Estimates for ideal, clean interfaces

According to ML-estimated r2SCAN+rVV10, the Cr(100) [Im-3m]/Ba3GeO(010) [Pnma] interface (remark: this method failed a lab check: work of separation) has a work of separation of 0.85 J/m².
According to ML-estimated r2SCAN+rVV10, P42/mnm IrO2(110) on Cmce P(010) (remark: this method failed a lab check: work of separation) has a work of separation of 1.37 J/m².